Surrogate-model predictions

compound & functional & remark & result \\
\hline
InTe(100) on a SnO2(100) substrate & estimated r2SCAN+rVV10 & this method failed a lab check: work of separation & work of separation per unit area 0.66 J m-2 \\
CsBr(110) on a ZnIn2Te4(100) substrate & estimated r2SCAN+rVV10 & - & work of separation per unit area 0.18 J m-2 \\
Mo5Si3(100) on a CrB(021) substrate & estimated r2SCAN+rVV10 & - & work of separation per unit area 5.94 J m-2 \\
V3Si(100) on a cubic GaN(100) substrate & estimated r2SCAN+rVV10 & this method failed a lab check: work of separation & work of separation per unit area 5.1 J m-2 \\
Cd(10-11) on a CaCrO4(101) substrate & estimated r2SCAN+rVV10 & this method failed a lab check: work of separation & work of separation per unit area 0.62 J m-2 \\
BeO(10-10) on a RbErO2(0001) substrate & estimated r2SCAN+rVV10 & - & work of separation per unit area 0.19 J m-2 \\
YZn(100) on a TiS3(001) substrate & estimated r2SCAN+rVV10 & this method failed a lab check: work of separation & work of separation per unit area 2.95 J m-2 \\
Sc(0001) in contact with C40-type NbSi2(11−21) & estimated r2SCAN+rVV10 & this method has passed no lab check, and failed one on pairs that react & interface separation energy 3.79 J m-2 \\
YSb(100) on an YP(100) substrate & estimated r2SCAN+rVV10 & - & work of separation per unit area 0.7 J m-2 \\
Bi2SiO5(100) on an AlGa3N4(010) [wurtzite (11-20)] substrate & estimated r2SCAN+rVV10 & - & work of separation per unit area 2.9 J m-2 \\
HfTe2(0001) on a BaS3(101) substrate & estimated r2SCAN+rVV10 & this method failed a lab check: work of separation & work of separation per unit area 0.32 J m-2 \\
TbHg(110) on an Ir2Si(010) substrate & estimated r2SCAN+rVV10 & - & work of separation per unit area 3.5 J m-2 \\